Approximate values from a learned model for materials that may not exist (not calculations):

MoMnNi in R-3m / ML-r²SCAN / ħω_p,min: 1.72 eV
Cr₆SiGe₂Rh₃ in I4cm / ML-r²SCAN / interband imaginary permittivity ε″ at 0.5 eV: 48